Surrogate-model predictions

ML-HSE06 run on silicon, nearest-neighbor pair of a potassium atom at an interstitial site and strontium replacing a silicon atom finished: binding energy (positive if they attract) (Sr_Si(+1) + K_i(+1) → Sr_Si–K_i(+2)) = 0.26 eV